Calculated results with some random noise added

| Crystal | Case | Theory | Result |
|---|---|---|---|
| zinc-blende SiC | N_C-O_C pair | approximate HSE06 | energy lowering upon pairing, N_C(+1) + O_C(0) → N_C–O_C(+1) -0.41 eV |
| monoclinic HfO2 | complex of Ti at a Hf site and Zr at a Hf site | approximate HSE06 | binding energy (positive if they attract) (Fermi level at mid-gap) 0.17 eV |